{"formula": "amorphous Sr86Mg14 oxide", "xc": "ML-r2SCAN+rVV10", "remark": "a learned potential made the glass", "mass density [g cm⁻³]": 4.28}
{"formula": "I4_1md TaAs(103)/P3_221 SiO2(10-11), coincidence cell 2", "xc": "ML-r2SCAN+rVV10", "remark": "this method failed a lab check", "work per unit area to separate the interface into two free surfaces [J/m2]": 1.67}
{"formula": "Pb(111) on Si-ended V3Si(111) (A15 structure)", "xc": "ML-r2SCAN+rVV10", "remark": "this method failed a lab check", "reversible work per unit area to separate the interface into two free surfaces [J/m2]": 1.86}
{"formula": "BaCuWS4", "sg": "Pc", "case": "at 300 K", "xc": "ML-r2SCAN+rVV10", "lattice thermal conductivity without isotope scattering [W/m·K]": 0.82}
{"formula": "Na3YCl6 (sodium yttrium chloride)", "sg": "P2_1/c, #14", "xc": "ML-r2SCAN+rVV10", "elastic shear modulus [GPa]": 12.3}
{"formula": "SrAg2SiS4", "sg": "P3_221, #154", "xc": "ML-r2SCAN meta-GGA", "m_h* [mₑ]": 0.82}
{"formula": "(010) MoCrC surface", "sg": "P2_1/c, #14", "xc": "ML-r2SCAN meta-GGA", "surface energy σ [J/m2]": 2.68}
{"formula": "amorphous Nb43Si29Y28 oxynitride with 24% N", "xc": "ML-r2SCAN with HSE06's shift", "remark": "a learned potential made the glass; this method failed a lab check", "estimated Tauc gap energy E_T [eV]": 3.60}